Calculated results with some random noise added

We ran approximate r2SCAN on S_int in the 0 charge state in SnO [P4/nmm] (tetragonal) and found that its rate-limiting migration barrier (within the (0 0 1) plane) is 1.06 eV. When a single Y atom replacing Al next to a vacancy on the O sublattice in α-Al2O3 is calculated with approximate HSE06, the -1/-2 ionization level above the VBM is 7.55 eV.